# Predictions of a model fitted to DFT for materials that may not exist (not calculations)

* rhombohedral Ca6Sb2SN (space group R3m): ML-r2SCAN+rVV10 shear modulus 30.2 GPa